Machine-learning estimates for known or invented materials.

With ML-r²SCAN, we obtain for V8SiSnB2 [C2, monoclinic] a plasma frequency of 2.12 eV. With ML-r²SCAN, we obtain for GaRh3Pt12 [P4/mmm, tetragonal] a plasma frequency of 4.91 eV.